- Al3FeTc3Si2 in P-62m, no. 189: ML-r²SCAN magnetic transition temperature from mean-field theory (MFT) 315 K
- Ru3CoMgO8 in R-3m, no. 166: ML-r2SCAN+U magnetic transition temperature from mean-field theory (MFT) 205 K